Machine-learning estimates, not calculations

estimated r2SCAN+rVV10 predicts that the Ru$_{5}$Si$_{3}$(100)/ZrPtGe(101) interface has a work of separation of 4.78 J/m².
estimated r2SCAN+rVV10 predicts that the AuZn(110)/FeNi$_{3}$(110) interface has a work of separation of 3.32 J/m².
estimated r2SCAN+rVV10 predicts that the hexagonal La(0001)/RbLaO$_{2}$(0001) interface (remark: this method failed a lab check: work of separation) has a work of separation of 0.26 J/m².
estimated r2SCAN+rVV10 gives the TmAu(110)/BaCeO$_{3}$(001) interface (remark: this method failed a lab check: work of separation) a work of separation of 2.12 J/m².
estimated r2SCAN+rVV10 gives the Nb$_{5}$B$_{6}$(010)/Li$_{3}$N(10-10) interface (remark: this method failed a lab check: work of separation) a work of separation of 2.39 J/m².
estimated r2SCAN+rVV10 gives the TaO$_{2}$(100)/CrB(010) interface a work of separation of 3.47 J/m².
estimated r2SCAN+rVV10 predicts that Nb(110) on NaTaO3(001) (orthorhombic perovskite structure) (remark: this method failed a lab check: a work of adhesion's change between two substrates) has a work of separation of 1.9 J/m².
estimated r2SCAN+rVV10 predicts that a Re(0001) coating on Sc-ended aluminium diboride-type ScB$_{2}$(11−21) (remark: this method has passed no lab check, and failed one on pairs that react) has a work of separation of 2.97 J/m².